Estimates for ideal, clean interfaces

formula; method; remark; work of separation [J/m²]
Mo2N(101) on a CdZnTe2(100) [zincblende (110)] substrate; ML-estimated r²SCAN+rVV10; this method failed a lab check: work of separation; 2.25
R-3m BaTiF6(01-12) on P21/m HfS3(001); ML-estimated r²SCAN+rVV10; -; 0.22
BaPd(010) on an YPt2(110) substrate; ML-estimated r²SCAN+rVV10; -; 1.94
CoSn(10-10) on a ZrS3(001) substrate; ML-estimated r²SCAN+rVV10; this method failed a lab check: work of separation; 0.99